InAlN2 (Pna21), Mn on In's site / ML-r2SCAN with HSE06 band edges (remark: further charges may be stable) / transition level above valence band (+1/0): 1.28 eV
Nb2O8ZnZr (P2), F_O / ML-r2SCAN with HSE06 band edges (remark: further charges may be stable) / transition level above valence band (+1/0): 4.06 eV
AsBeO4Rb (Pna21), O_i / ML-HSE06 (remark: further charges may be stable) / transition level above valence band (+1/0): 1.41 eV
Sc2Se3 (Fddd), Li_i / ML-r2SCAN with HSE06 band edges (remark: further charges may be stable) / transition level above valence band (+1/0): 1.46 eV
Cd2SeTe2Zn (Cmc21), Sm_Cd / ML-HSE06 (remark: further charges may be stable; 4f levels left out) / transition level above valence band (+1/0): 1.77 eV
LaS3Y (Cmcm), Y_i / ML-HSE06 (remark: further charges may be stable) / transition level above valence band (+1/0): 1.45 eV
Al3As4Ga (P-43m), P_As / ML-r2SCAN with HSE06 band edges (remark: further charges may be stable) / transition level above valence band (+1/0): 0.01 eV
Ca3P14 (P21/c), Se_P / ML-r2SCAN+rVV10 with HSE06 band edges (remark: further charges may be stable) / transition level above valence band (+1/0): 1.61 eV